The following values are all machine-learning estimates of the named functional's results, rather than calculations or measurements. Some random noise has been added.

Using estimated r²SCAN+rVV10, we find that the relaxed adhesion energy (work per area to split the interface, minimized over which surface keeps the impurity) for Al2O3 (0001) (corundum structure) coated with Pt (111), with H at a dose of 1.2e15 cm^-2 at the boundary (remark: this method failed a lab check: a work of adhesion's change between two substrates) is 1.5 J/m².
We consider Ru (0001) on Pd2Si (11-21) (Fe2P structure) with 7.5e14 O atoms per square centimetre where the two meet (remark: not checked against measurements), for which the estimated r2SCAN meta-GGA relaxed separation work is about 1.3 J/m².
What does estimated HSE06 hybrid DFT give for the binding energy E$_{b}$ (positive = bound) for neutral pair from neutral constituents of the palladium–gold complex (Pd$_{\mathrm{Ti}}$–Au$_{\mathrm{i}}$) in anatase titanium dioxide? 0.9 eV.
For the Mg_Si substitutional defect at the plane of contact between Cr and Si (001) (remark: an idealized interface), the estimated r2SCAN meta-GGA interface segregation energy (referenced to the dopant inside the semiconductor, negative if the best interface site attracts it) is about -2.9 eV.
Based on estimated r²SCAN+rVV10, the work of separation for the Ni (111)/Pt-terminated PtCoO2 (0001) (delafossite structure) interface with 8.3 atoms/nm² of Ti (remark: this method has passed no lab check, and failed one on pairs that react) is estimated at about 3.80 J/m².
Method: estimated r2SCAN meta-GGA; property: segregation energy (best interface site versus semiconductor bulk, negative values favour pile-up); structure: one B atom in an interstitial position in the interfacial region of Cr3Si (A15)/Si (001) (remark: an idealized interface); value: -1.71 eV.
With exchange and correlation described by estimated r2SCAN meta-GGA, the solute segregation energy (energy with the dopant at its preferred interface site less that with it in the semiconductor) for one Hf atom in an interstitial position at the junction of ScPt (relaxed from COD 1523662) and Si (111) (remark: an idealized interface) is -2.27 eV.
Using estimated r2SCAN meta-GGA, we find that the bulk-to-interface transfer energy (dopant energy at the best interface site minus that in the semiconductor) for interstitial Fe sitting between the Nb3Ir (relaxed from COD 4124664) film and the Si (111) surface (remark: an idealized interface) is -2.1 eV.
